crystal, space group, functional, formation energy [eV per atom]
ScNb7, "P4/mmm, No. 123", ML-DFT (r2SCAN), 0.06
Sc2Au3P4, "Pm, No. 6", ML-r²SCAN+rVV10, -0.71
MgCaRh, Pmmn, ML-rev-vdW-DF2, -0.31
Zr6BiNO7F6, "Cmcm, No. 63", ML-r²SCAN+rVV10, -3.43